{"compound": "LiZn2GeO4", "space_group": "I-42m", "method": "ML-r2SCAN", "resistivity scaling figure of merit ρλ for the best axis [×10⁻¹⁶ Ω m²]": 24.9}
{"compound": "Cu3Bi4Te2", "space_group": "P31m", "method": "ML-r2SCAN+rVV10", "resistivity scaling figure of merit ρλ for the best axis [×10⁻¹⁶ Ω m²]": 17.5}
{"compound": "Sc4TaMn2Co18Os", "space_group": "R3", "method": "ML-r2SCAN", "resistivity scaling figure of merit ρλ for the best axis [×10⁻¹⁶ Ω m²]": 15.8}
{"compound": "CaAuZn", "space_group": "Imma", "method": "ML-r2SCAN", "resistivity scaling figure of merit ρλ for the best axis [×10⁻¹⁶ Ω m²]": 10.9}